silver sulfate (space group Fddd, orthorhombic), nitrogen on the oxygen site (N_O)
functional: ML-r2SCAN with HSE06 band edges
remark: further charges may be stable
(0/−) CTL above the VBM: 1.54 eV

Fe₂RaO₂ (space group I4₁/amd, tetragonal), hydrogen in an interstitial position (Hᵢ)
functional: ML-HSE06
remark: further charges may be stable
(0/−) CTL above the VBM: 1.40 eV

Ir₃Mn (space group Pm3̄m, cubic)
functional: ML-r²SCAN
direction-averaged coefficient of linear thermal expansion (CLTE) at 300 K: 8.5 ×10⁻⁶ K⁻¹

ThIr3B2 (space group P6/mmm)
functional: ML-r²SCAN
plasma energy: 4.81 eV

Mg3ZnO4 (space group Cm), (13-1) surface, from the bulk band edges
functional: ML-r²SCAN
ionization energy: 5.82 eV

(011̄2) PtCa₄O₆ surface (space group R3̄c, rhombohedral), from the bulk band edges
functional: ML-HSE06
ionization energy: 3.37 eV

a-Ti₀.₅₂Al₀.₄₈O₁.₇₆
functional: ML-r2SCAN with HSE06's shift
remark: a learned potential made the glass; this method failed a lab check
estimated Tauc bandgap Eg: 4.17 eV

Ti₂Ga/O-terminated diamond(100) metal-semiconductor junction
functional: ML-r²SCAN
specific interfacial energy: -5.18 J/m²

La3Ga7Ni11Ir3 (space group Fm-3m)
functional: ML-r²SCAN
ΔHf: -0.46 eV per atom

gallium(III) telluride (space group C2/m, monoclinic)
functional: ML-HSE06
estimated Eg: 0.89 eV

Cr₂CoTi (space group P4/mmm, tetragonal), neutral cobalt vacancy defect (Vac_Co), cobalt-rich environment
functional: ML-r²SCAN
E_form: 1.89 eV

Te₂S (space group P3m1, trigonal)
functional: ML-r2SCAN+rVV10
estimated Eg: 0.67 eV

(210) InPt₃N surface (space group Pm3̄m, cubic)
functional: ML-r²SCAN
electron work function: 4.96 eV

Tl(101̄0)/1L MoSe₂
functional: ML-r2SCAN+rVV10
unrelaxed work of separation W_sep: 0.43 J/m²

a-Se₀.₄₄Ge₀.₃₃Te₀.₁₅Ga₀.₀₈
functional: ML-r2SCAN+D3
remark: a learned potential made the glass
formation energy E_f: -0.18 eV per atom

cubic CaF₂(111)/orthorhombic LaYO₃(110) heterojunction
functional: ML-r2SCAN+rVV10 with HSE06 band edges
hole barrier from CaF₂ into LaYO₃: -3.55 eV

NbLaZnLi₂N₄ (space group R3m, rhombohedral), neutral nitrogen vacancy defect (Vac_N), nitrogen-rich environment
functional: ML-r²SCAN
E_form: 3.06 eV

(111) Ga₂ZnZr surface (space group P4/mmm, tetragonal)
functional: ML-RPBE
RPBE adsorption energy of H: -0.19 eV

SrHf0.25Ti0.75O3/PbTi0.5Ge0.5O3 on LaAl0.75Sc0.25O3(001)
functional: an ML model of a dielectric-dependent hybrid with spin–orbit coupling
remark: this method failed a lab check
hole barrier from SrHf₀.₂₅Ti₀.₇₅O₃ into PbTi₀.₅Ge₀.₅O₃: -1.13 eV

Sn₈Be₂MgBa₃ (space group Ama2, orthorhombic)
functional: ML-r²SCAN
ΔHf: -0.39 eV per atom

MgCu₃OTe₃ (space group Cm, monoclinic)
functional: ML-r²SCAN
plasma energy: 2.92 eV

R-3m NaErS2(10-14) on F-43m AlP(110)
functional: ML-r2SCAN+rVV10 with HSE06 band edges
remark: 4f levels left out
hole barrier from NaErS₂ into AlP: -0.94 eV

Al₀.₃₁₂₅In₀.₆₈₇₅As/Cd₀.₄₃₇₅Hg₀.₅₆₂₅S heterojunction, strained to InP (001)
functional: ML-HSE06 with spin–orbit coupling
remark: this method failed a lab check
hole barrier from In₀.₆₈₇₅Al₀.₃₁₂₅As into Hg₀.₅₆₂₅Cd₀.₄₃₇₅S: 0.74 eV

orthorhombic V₂MoO₈(100)/tetragonal ZnAl₂Se₄(100) heterojunction
functional: ML-r2SCAN+rVV10 with HSE06 band edges
hole barrier from V₂MoO₈ into ZnAl₂Se₄: -0.72 eV